Estimated by a model fitted to DFT

Within estimated r²SCAN+rVV10, the BaSe (100)/PrN (100) interface is found to have a work of separation of 0.5 J/m².
Within estimated r²SCAN+rVV10, Im-3m Fe(100) on R-3m PtCoO2(01-12) is found to have a work of separation of 3.2 J/m².
Within estimated r²SCAN+rVV10, the Sc₃InN (110)/MgF₂ (110) interface (remark: this method failed a lab check: work of separation) is found to have a work of separation of 1.1 J/m².
the ScB₁₂ (111)/Ti (0001) interface was studied in estimated r²SCAN+rVV10, where its work of separation equals 8.7 J/m².
Within estimated r²SCAN+rVV10, Pm-3m RuAl(110) on Pca21 PtGeSe(010) (remark: this method failed a lab check: work of separation) is found to have a work of separation of 1.9 J/m².
Within estimated r²SCAN+rVV10, CuPd(110) on HfO2(−111) (baddeleyite structure) (remark: this method failed a lab check: a work of adhesion's change between two substrates) is found to have a work of separation of 1.2 J/m².
Within estimated r²SCAN+rVV10, N-terminated Ti₃AlN (001) with a Pt (111) overlayer (remark: this method has passed no lab check, and failed one on pairs that react) is found to have a work of separation of 4.5 J/m².
the YMg (100)/IrSi (011) interface was studied in estimated r²SCAN+rVV10, where its work of separation equals 3.5 J/m².
Within estimated r²SCAN+rVV10, the CoGa (111)/TiSi₂ (021) [Cmcm] interface is found to have a work of separation of 4.1 J/m².
Within estimated r²SCAN+rVV10, R-3m Ba3Nb2O8(01-12) on Imma MgB7(010) is found to have a work of separation of 1.6 J/m².
Ba(110) on Li3PO4(110) (lithiophosphate structure) was studied in estimated r²SCAN+rVV10 (remark: this method failed a lab check: a work of adhesion's change between two substrates), where its work of separation equals 0.5 J/m².
Within estimated r²SCAN+rVV10, the CdTe (110)/trigonal La₂O₃ (011̄1) interface is found to have a work of separation of 0.4 J/m².